Estimated by a model fitted to DFT

At the estimated DFT-HSE06 level, a pair made of substitutional Re on the Zn site and a Li interstitial defect in B4 zinc monoxide shows a binding energy (positive if they attract) (Re_Zn(+1) + Li_i(+1) → Re_Zn–Li_i(+2)) of -0.51 eV. According to estimated DFT-HSE06, a pair made of substitutional La on the Si site and Si on the N site in beta-trisilicon tetranitride [P63/m] has a binding energy (positive if they attract) (between neutral defects) of 3.64 eV.